## Au-doped Pd at 750 K
ML-r²SCAN results
Gibbs free energy of grain boundary segregation: -0.15 eV

## La in Ir at 600 K
ML-r²SCAN results
Gibbs free energy of grain boundary segregation: -2.20 eV

## K solute in hcp Co at 550 K
ML-r²SCAN results
Gibbs free energy of grain boundary segregation: -1.75 eV

## Fe-doped W at 550 K
ML-r²SCAN results
Gibbs free energy of grain boundary segregation: -0.93 eV